Surrogate-model predictions

formula; space group; case; functional; remark; result
alpha-Al2O3; R-3c, rhombohedral; manganese–zirconium complex (MnAl–ZrAl); ML-estimated DFT-HSE06; shallow levels aren't counted; transition level above valence band (-1/-2) 7.38 eV
monoclinic HfO2; P21/c; Ba on Hf's site next to Li on Hf's site; ML-predicted DFT-HSE06; shallow levels aren't counted; transition level above valence band (0/-1) 0.98 eV